Surrogate-model predictions

* alpha-aluminum(III) oxide (space group R-3c), Fe–Mg complex (Fe_Al–Mg_Al): ML-predicted HSE06 hybrid DFT binding energy (positive if they attract) (Fe_Al(+1) + Mg_Al(0) → Fe_Al–Mg_Al(+1)) 0.85 eV
* monoclinic hafnium(IV) oxide, Nb–Ti complex (Nb_Hf–Ti_Hf): estimated HSE06 hybrid DFT binding energy (positive if they attract) (Nb_Hf(-1) + Ti_Hf(-1) → Nb_Hf–Ti_Hf(-2)) -0.17 eV